Surrogate-model predictions

When I41md TaP(001) on Pm-3m ZrIr3(111) is calculated with ML-estimated r2SCAN+rVV10, the work of separation is 5.48 J/m².